melt-quenched amorphous Ge0.52Ga0.38Zn0.1Ox was studied in ML-r²SCAN+rVV10 (remark: a learned potential made the glass), where its energy of formation ΔE_f equals -1.8 eV/atom.
amorphous Fe88B9Si3 was studied in ML-r2SCAN (remark: a learned potential made the glass), where its energy of formation ΔE_f equals 0.1 eV/atom.
amorphous Ge41Ta32Si27 oxide was studied in ML-r²SCAN+rVV10 (remark: a learned potential made the glass), where its energy of formation ΔE_f equals -2.5 eV/atom.
melt-quenched amorphous SiSnOx (Si:Sn = 63:37) was studied in ML-r²SCAN+rVV10 (remark: a learned potential made the glass), where its energy of formation ΔE_f equals -2.5 eV/atom.
melt-quenched amorphous Te0.87Sb0.1Se0.03 was studied in ML-r²SCAN+rVV10 (remark: a learned potential made the glass), where its energy of formation ΔE_f equals 0.1 eV/atom.
melt-quenched amorphous Al0.67Ge0.17Na0.11Ti0.05Ox was studied in ML-r²SCAN+rVV10 (remark: a learned potential made the glass), where its energy of formation ΔE_f equals -2.9 eV/atom.
Within ML-r2SCAN, non-crystalline Cu60Y21Zr17Ta2 (remark: a learned potential made the glass) is found to have an energy of formation ΔE_f of -0.1 eV/atom.
melt-quenched amorphous Zr0.68Mg0.32Ox was studied in ML-r²SCAN+rVV10 (remark: a learned potential made the glass), where its energy of formation ΔE_f equals -3.5 eV/atom.
Within ML-r2SCAN, a-Zr0.83B0.09Ta0.08 (remark: a learned potential made the glass) is found to have an energy of formation ΔE_f of 0.1 eV/atom.
Within ML-r²SCAN+rVV10, melt-quenched amorphous Se0.8Ge0.08P0.07Si0.05 (remark: a learned potential made the glass) is found to have an energy of formation ΔE_f of -0.1 eV/atom.
Within ML-r²SCAN+rVV10, melt-quenched amorphous Sr0.84Ti0.16Ox (remark: a learned potential made the glass) is found to have an energy of formation ΔE_f of -3.1 eV/atom.
Within ML-r²SCAN+rVV10, melt-quenched amorphous S0.62Al0.19Te0.12P0.07 (remark: a learned potential made the glass) is found to have an energy of formation ΔE_f of -0.5 eV/atom.
Within ML-r²SCAN+rVV10, melt-quenched amorphous La0.54Hf0.26Zr0.2Ox (remark: a learned potential made the glass) is found to have an energy of formation ΔE_f of -3.7 eV/atom.
Within ML-r²SCAN+rVV10, melt-quenched amorphous Se0.54Sb0.25In0.12Ge0.09 (remark: a learned potential made the glass) is found to have an energy of formation ΔE_f of -0.2 eV/atom.
melt-quenched amorphous S0.91N0.09 was studied in ML-r²SCAN+rVV10 (remark: a learned potential made the glass), where its energy of formation ΔE_f equals 0.0 eV/atom.
Within ML-r²SCAN+rVV10, melt-quenched amorphous Ga0.63H0.23Si0.14 (2.072 g/cm3) (remark: a learned potential made the glass) is found to have an energy of formation ΔE_f of 0.1 eV/atom.